A fitted model's guesses for possibly hypothetical materials (not calculations)

[ML-r2SCAN shifted to the HSE06 gap] orthorhombic Mg3Co3Ge2O10 [P212121, #19]: Abbe number (νd) = 39
[ML-r2SCAN + SOC] monoclinic Gd3BiO6 [C2/m, #12]: k-linear spin-splitting coefficient of the valence band = 0.000 eV Å
[ML-r²SCAN] trigonal CaAcPuTe6 [P-31c, #163]: effective hole mass along the crystallographic c axis = 1.9 m_0
[ML-r²SCAN] orthorhombic Hf2RhInC [Amm2, #38]: bare conduction-electron plasma energy Ep = 3.7 eV